Predictions of a model fitted to DFT

monoclinic K2ReF7 [C2/c, no. 15]
functional: ML-r²SCAN shifted to the HSE06 gap
ideal solar conversion efficiency of a 0.5 micron thick PV cell without phonon-assisted absorption: 0 %

orthorhombic LuRhGe2 [Cmcm, no. 63]
functional: ML-DFT-r2SCAN
imaginary part of the dielectric function at 633 nm: 14

rhombohedral Mg12TaNi4Ge3Au4 [R3, no. 146]
functional: ML-DFT-r2SCAN
reflectance at a wavelength of 450 nm: 58 %

C12H36Br8Cl6O2Pd3 [P-1]
functional: ML-r²SCAN+SOC
linear-in-k valence-band spin-splitting parameter: 0.000 eV Å

orthorhombic LaNiRhB2C [Pbam, no. 55]
functional: ML-DFT (LDA)
volume: 12 Å3/atom

TaFe2Ir6 [C2/m]
functional: ML-DFT-r2SCAN
volume magnetization μ0M: 0.02 T

Co7Nb3 [Immm]
functional: ML-DFT-r2SCAN
volume magnetization μ0M: 0.72 T

tetragonal LiMg4V3O12 [I-42d, no. 122]
functional: ML-r²SCAN shifted to the HSE06 gap
refractive index nc at 589 nm: 2.0

Eu6NbO12 [R-3]
functional: ML-DFT-HSE06
energy of the lowest non-ferromagnetic order relative to the ferromagnetic state: 13 meV per magnetic atom

orthorhombic BeSn2O3 [Pcca, no. 54], neutral Sn vacancy (V_Sn), tin chemical potential at its upper limit
functional: ML-r²SCAN+rVV10
change in total magnetic moment: 0.0 μB

rhombohedral InCuTc3Ni2Au2 [R-3m, no. 166], neutral Ni vacancy (V_Ni), nickel chemical potential at its upper limit
functional: ML-DFT-r2SCAN
change in total magnetic moment: 0.0 μB

tetragonal Sm5Tl3 [I4/mcm, no. 140]
functional: ML-DFT-r2SCAN
C11: 90 GPa

Y8PdCu2 [C2/m]
functional: ML-DFT-r2SCAN
ε2^inter(3 eV): 9

orthorhombic Sr13La3V3In2Cu9 [Pmm2, no. 25]
functional: ML-DFT-r2SCAN
reflectance at a wavelength of 550 nm: 54 %

BaCo(CO3)2 [P-1]
functional: ML-r²SCAN+U
d ln μ/d ln V of the magnetic moment μ: 0.0

hexagonal Ir3MoPd4 [P6/mmm, no. 191]
functional: ML-DFT-r2SCAN
reflectance at a wavelength of 450 nm: 70 %